Rough figures, taken from calculations and perturbed at random

## MgO in Fm-3m, N on O's site next to Ti on Mg's site
approximate DFT-HSE06 results
binding energy of the complex (Fermi energy at the conduction band edge, positive = bound): 0.1 eV

## ordered Hf₀.₅Zr₀.₅O₂ in Pc, nearest-neighbor Va_Hf–Hᵢ pair, modeled as an ordered alloy
approximate DFT-HSE06 results
remark: v_Hf–H_i(-5) may not be converged
(−5/−3) defect level above the top of the valence band: 4.68 eV

## 2H-WSe2 in P63/mmc, Mo on W's site next to a vacancy of W
approximate DFT-HSE06 results
binding energy of the complex (neutral defects, positive = bound): 0.36 eV

## 3C-silicon carbide in F4̄3m, nearest-neighbor Va_Si–Hᵢ pair
approximate DFT-HSE06 results
remark: v_Si–H_i can rearrange into a lower defect
(−1/0) defect level above the top of the valence band: 1.56 eV